Estimated by a model fitted to DFT

formula; symmetry; case; theory; result
cubic ZnS; -; W_Zn-Cu_i complex; ML-estimated HSE06; energy released by the reaction W_Zn(+1) + Cu_i(+1) → W_Zn–Cu_i(+2) -0.09 eV
beta-Si3N4; -; C on Si's site next to interstitial Fe; surrogate HSE06; energy gain upon C_Si(-2) + Fe_i(-2) → C_Si–Fe_i(-4) 2.3 eV
diamond cubic Si; Fd-3m; nearest-neighbour pair of substitutional As on the Si site and an extra Co atom between lattice sites; surrogate HSE06; binding energy at E_F = mid-gap -0.51 eV
rutile SnO2; P42/mnm; one Cl atom in place of a host O atom directly beside Ti on the Sn sublattice; estimated HSE06; binding energy (positive if they attract) (Fermi level at mid-gap) 0.37 eV
monoclinic ZrO2; -; Be_i interstitial beside a missing Zr atom; estimated HSE06; binding energy associated with v_Zr(0) + Be_i(+2) → v_Zr–Be_i(+2) 1.55 eV
hexagonal La2O3; -; nearest-neighbor pair of a S_O substitution and arsenic substituting for lanthanum; ML-estimated HSE06; binding energy (positive if they attract) (As_La(+2) + S_O(+2) → As_La–S_O(+4)) 1.05 eV
4H-silicon carbide; P6₃mc, hexagonal; complex of a substitutional palladium impurity at the silicon site and a substitutional vanadium impurity at the silicon site; ML-predicted HSE06; binding energy (positive if they attract) (between neutral defects) 0.68 eV
diamond; -; Se on the C sublattice with O at a site normally held by C as its nearest neighbour; ML-HSE06; binding energy at E_F = the conduction band's bottom 5.29 eV
polar orthorhombic HfO2; -; interstitial F next to interstitial Fe; surrogate HSE06; complex binding energy for total charge +2 0.86 eV
zircon-type HfSiO4; -; complex of titanium in place of one silicon atom and a nickel interstitial; surrogate HSE06; binding energy of the pair in charge state +2 0.39 eV
rock-salt MgO; -; substitutional Al on the Mg site immediately neighbouring a single La atom replacing Mg; ML-HSE06; binding energy (positive if they attract) (Al_Mg(+1) + La_Mg(+1) + 2 e⁻ → Al_Mg–La_Mg(0)) 0.16 eV
zinc-blende SiGe; F-43m; C at a site normally held by Si immediately neighbouring Bi occupying one Si site, an ordered alloy; ML-estimated HSE06; binding energy of the -1 complex 0.32 eV
α-quartz SiO2; -; P_Si-Na_i complex; surrogate HSE06; binding energy for P_Si(-1) + Na_i(+1) → P_Si–Na_i(0) 1.98 eV
tetragonal SrTiO3; -; Mg_Ti substitution next to substitutional N on the O sublattice; ML-predicted HSE06; binding energy for E_F pinned at the host's own trapped hole's level 0.77 eV
anatase TiO2; -; C_O-F_i pair; estimated HSE06; binding energy, neutral complex from neutral partners 3.01 eV
alpha-quartz GeO2; P3121; first-neighbour pair formed by a single Ge vacancy and S substituting for O; estimated HSE06; binding energy of the complex formed via S_O(+1) + v_Ge(0) → S_O–v_Ge(+1) 6.05 eV
bixbyite In2O3; -; nearest-neighbour pair of the Sn_In substitutional defect and Hf at a site normally held by In; ML-estimated HSE06; Fermi-level-dependent binding energy at the conduction band's bottom -0.34 eV
B3 AlAs; -; C_As substitution paired with molybdenum in place of one aluminum atom; surrogate HSE06; binding energy (positive if they attract) (C_As(-1) + Mo_Al(+1) → C_As–Mo_Al(0)) 0.65 eV
wurtzite GaN; P63mc; O occupying one N site directly beside substitutional Y on the Ga site; ML-estimated HSE06; binding energy of the +1 complex 0.45 eV
β-Ga2O3; C2/m; V_Ga defect adjacent to the O_i defect; ML-predicted HSE06; stabilization energy of the pair in v_Ga(-3) + O_i(0) → v_Ga–O_i(-3) 0.78 eV
zinc-blende InP; -; Ga substituting for P next to an extra, interstitial H atom; ML-estimated HSE06; binding energy associated with Ga_P(-1) + H_i(+1) → Ga_P–H_i(0) 1.06 eV
In0.5Ga0.5As, with In and Ga in alternate (001) planes (the real alloy is mostly random); -; single O atom replacing As adjacent to an empty Ga lattice site; surrogate HSE06; fixed-charge binding energy for O_As(+1) + v_Ga(-1) → O_As–v_Ga(0) 1.28 eV
HfZrO4; Pc; complex of a Sr_Hf substitution and a Zr_O substitution, an ordered alloy; ML-predicted HSE06; binding energy (Fermi level at the conduction band's bottom) -0.09 eV
cubic Y2O3; -; Fe substituting for Y paired with a Mg atom occupying an Y site; ML-estimated HSE06; binding energy (positive if they attract) (Fe_Y(-2) + Mg_Y(-1) → Fe_Y–Mg_Y(-3)) -0.36 eV
bulk hexagonal BN; -; C_N-Lu_B pair; ML-predicted HSE06; binding energy evaluated at the valence band's top 1.74 eV
zinc-blende GaAs; -; B_Ga-Na_i complex; ML-HSE06; binding energy at E_F = the conduction band's bottom -0.09 eV
alpha-Al2O3; -; Cl on O's site next to S on O's site; surrogate HSE06; association energy for Cl_O(-1) + S_O(0) → Cl_O–S_O(-1) 0.64 eV
diamond-cubic Ge; -; complex of indium on the germanium site and a potassium interstitial; estimated HSE06; binding energy (positive if they attract) (between neutral defects) 1.18 eV
3C-GaP; -; Ga vacancy next to a Mn atom at an interstitial site; surrogate HSE06; energy lowering upon pairing, v_Ga(-1) + Mn_i(+1) → v_Ga–Mn_i(0) 2.79 eV
zincite (ZnO); -; interstitial K atom paired with a vacancy on the Zn sublattice at nearest-neighbour distance; estimated HSE06; complex binding energy for total charge +1 1.27 eV
rhombohedral perovskite LaAlO3; -; nearest-neighbour configuration of Mo occupying one La site and Br on the O sublattice; ML-HSE06; energy gain upon Br_O(+1) + Mo_La(-2) → Br_O–Mo_La(-1) 1.21 eV
wurtzite AlN; -; substitutional Mn on the Al site next to substitutional Ni on the Al site; ML-HSE06; binding energy of the neutral pair 0.59 eV